Machine-learning estimates, not calculations

{"formula": "CaF2", "sg": "Fm-3m", "case": "Ta migration by the vacancy mechanism, fluorite-type, on Ca's site, paired with a vacancy of Ca, charge +1", "xc": "surrogate r²SCAN", "migration barrier [eV]": 2.7}
{"formula": "3C-carborundum", "sg": "F-43m", "case": "In(i) diffusion, charge state +3", "xc": "estimated HSE", "migration barrier [eV]": 3.53}
{"formula": "BAs", "sg": "F-43m", "case": "Cr migration by the interstitial mechanism, zinc-blende, charge +1", "xc": "ML-predicted r²SCAN", "migration barrier [eV]": 1.91}
{"formula": "zinc-blende ZnTe", "sg": "F-43m", "case": "interstitial vanadium diffusion, charge state +2", "xc": "estimated r²SCAN", "migration barrier [eV]": 1.27}
{"formula": "zinc-blende gallium monophosphide", "sg": "F-43m", "case": "Sn(i) diffusion, charge state +4", "xc": "ML-estimated r²SCAN", "migration barrier [eV]": 2.01}
{"formula": "diamond-cubic carbon", "sg": "Fd-3m", "case": "migration of the Mg(C)–Va(C) pair, charge state -4", "xc": "ML-estimated r²SCAN", "migration barrier [eV]": 7.09}
{"formula": "ordered zinc-blende SiGe", "sg": "F-43m", "case": "C(i) diffusion, charge state -2", "xc": "ML-estimated HSE", "migration barrier [eV]": 0.91}
{"formula": "Sc2O3", "sg": "Ia-3", "case": "S migration by the vacancy mechanism, bixbyite, on O's site, paired with a vacancy of O, charge 0", "xc": "ML-estimated HSE", "migration barrier [eV]": 3.73}
{"formula": "zircon-type ZrSiO4", "sg": "I41/amd", "case": "As(i) diffusion, charge state -1", "xc": "ML-predicted HSE", "migration barrier [eV]": 0.68}
{"formula": "GaSb", "sg": "F-43m", "case": "Hf migration by the vacancy mechanism, zinc-blende, on Ga's site, paired with a vacancy of Ga, charge +4", "xc": "estimated HSE", "migration barrier [eV]": 1.95}
{"formula": "diamond-cubic elemental silicon", "sg": "Fd-3m", "case": "migration of the Sn(Si)–Va(Si) pair, charge state -2", "xc": "surrogate r²SCAN", "migration barrier [eV]": 1.59}
{"formula": "θ-aluminum(III) oxide", "sg": "C2/m", "case": "As(i) diffusion, charge state +1", "xc": "estimated r²SCAN", "migration barrier [eV]": 0.5}